These calculated values have been blurred a little, so none is exact

Calculations on a H–O defect pair (H<sub>i</sub>–O<sub>i</sub>) in bixbyite indium oxide with approximate HSE06 hybrid DFT yield a pairing energy (Fermi energy at mid-gap, positive means attraction) of 0.03 eV.
With approximate r2SCAN meta-GGA, we obtain for Pd<sub>i</sub> migration in polar orthorhombic hafnium oxide (q=+2) a migration energy along [0 0 1] of 2.1 eV.